Machine-learning estimates for known or invented materials:

ML-HSE06 gives ZnAlNOF6 in No. 17 a reflectance R (hν < Eg) of 0.036.
ML-r2SCAN predicts that Fr4UO2(CO3)3 in No. 15 has an energy of the next conduction band above the lowest one of 0.0 eV.